Estimates, from a fitted model

Columns: ML-estimated ΔH_f [eV/at.]; ML-estimated atomic volume Ω [Å³]
Ag4.5Mg8Ni0.5: -0.15 19.35
NiNb$_{9}$: -0.06 17.36
Zn3F8: -2.2 12.06
GdS3: -1.5 21.2
Rb$_{2}$NaGdCl$_{6}$: -2.4 29.9
potassium lutetium tetrafluoride: -4.0 15.43
Mg$_{3}$Mn$_{2}$Te$_{3}$O$_{16}$: -1.9 10.74
Ba$_{2}$YMg$_{3}$O$_{7}$ (Pmmm): -3.2 13.85
SmCoSn5: -0.38 23.2
CsH$_{2}$IO: -1.3 24.9
Sr(HO)2 (P-3m1): -2.0 12.00
Hg$_{3}$Au$_{2}$F$_{12}$: -1.3 15.35
K$_{3}$Sm$_{2}$F$_{9}$: -3.8 16.28
TlTe$_{2}$ (Pa$\bar{3}$): -0.16 33.5
Tb3MnIn3O11: -2.8 12.52
ScFe: -0.16 16.26
Ba$_{3}$HfSn$_{2}$O$_{9}$: -3.0 14.16
HfAl$_{12}$: -0.15 17.29
Fe3Pd5: -0.14 13.97
YbBi: -0.9 30.9
HfH4: -0.32 7.50
Pd$_{7}$Hg: -0.07 15.30
K$_{4}$O$_{3}$Zn: -1.5 19.72
InO: -1.6 17.51
Rb4SrCl6: -2.4 34.7
Li$_{17}$Sb$_{4}$: -0.60 17.83
TaBi$_{3}$Br$_{14}$: -0.8 34.1
Mg$_{2}$I$_{3}$: -1.2 33.3
Te$_{2}$Cl: -0.28 31.0
Br$_{2}$O$_{5}$: 0.03 15.94
ZrTa$_{2}$: -0.05 20.0
HfV: -0.06 18.12